Estimates from a network trained on simulations for possibly hypothetical materials (not simulated directly):

When Pd4Pt2Zn in R-3m is calculated with ML-DFT (r2SCAN), the plasma frequency is 5.64 eV. We ran ML-HSE06 with spin–orbit coupling on the AlxGa1−xP (x = 0.8125)/InxAl1−xAs (x = 0.625) interface, (001) orientation, at the in-plane lattice constant of GaP (remark: this method failed a lab check) and found that its hole barrier from the first layer into the second is -1.16 eV.